ML-r2SCAN predicts that the (001) surface plane of Ta2W3Sn [#129] has an E_surf of 0.34 J/m^2.
ML-r²SCAN+rVV10 predicts that the (001) surface plane of Hg7AgGa32O24 [#1] has an E_surf of 0.49 J/m^2.
ML-r2SCAN gives the (012) surface of NaCa3Gd4Hf3Ta4NbO28 [P1] an E_surf of 1.33 J/m^2.
ML-r2SCAN gives the (010) surface plane of Mn3FeGe2 [#72] an E_surf of 1.01 J/m^2.
ML-r²SCAN+rVV10 predicts that the (20-1) surface plane of SrCa2I6 [#12] has an E_surf of 0.17 J/m^2.
ML-r²SCAN+rVV10 predicts that the (20-1) surface of Mg2Sn2Sb3P [C2] has an E_surf of 0.66 J/m^2.
ML-r2SCAN gives the (100) surface plane of Cu3Au-type Zr3In an E_surf of 1.72 J/m^2.
ML-r2SCAN gives the (001) surface of ErOs2Si2 [I4/mmm] an E_surf of 1.71 J/m^2.
ML-r2SCAN gives the (20-1) surface plane of Ca2AuZn3 [#8] an E_surf of 0.72 J/m^2.
ML-r2SCAN gives the (0001) surface plane of Ti5SnSb3 [#193] an E_surf of 1.15 J/m^2.
ML-r²SCAN+rVV10 predicts that the (10-14) surface of CaW3N6 [P63/mcm] has an E_surf of 0.89 J/m^2.
ML-r²SCAN+rVV10 predicts that the (40-3) surface plane of TeI (tellurium(I) iodide) [#12] has an E_surf of 0.18 J/m^2.
ML-r2SCAN predicts that the (10-14) surface of AgMoF6 [R-3] has an E_surf of 0.14 J/m^2.
ML-r2SCAN gives the (001) surface of IrRe3Si2 [Pbcn] an E_surf of 2.47 J/m^2.
ML-r2SCAN gives the (10-11) surface plane of Ir3CoSi4 [#194] an E_surf of 1.88 J/m^2.
ML-r2SCAN predicts that the (-111) surface of CuMoO3 [P1] has an E_surf of 0.84 J/m^2.